{"formula": "Ca4 Ga1 Rh1", "sg": "C2/c", "xc": "ML-r²SCAN", "reflectance (633 nm) [%]": 61}
{"formula": "Ba2NiInN", "sg": "P4/mmm", "xc": "ML-r²SCAN", "reflectance (633 nm) [%]": 54}